Estimated by a model fitted to DFT

| Compound | Space group | Case | Method | Result |
|---|---|---|---|---|
| θ-Al2O3 | C2/m | F replacing an O atom paired with substitutional Ti on the Al sublattice | ML-estimated HSE06 | pair binding energy at total charge +1 0.16 eV |
| monoclinic HfO2 | P21/c | F on O's site next to Mn on Hf's site | ML-HSE06 | binding energy of the +1 complex 0.2 eV |